Output of a DFT surrogate for materials that may not exist (not first-principles results).

Ca₂Nb₂Ga₈Si₃ in Fmm2
functional: ML-r2SCAN
colour CIELAB (L*): 79.5

ZnNiAg₂Al₂ in P3̄m1
functional: ML-r2SCAN
colour CIELAB (L*): 81.4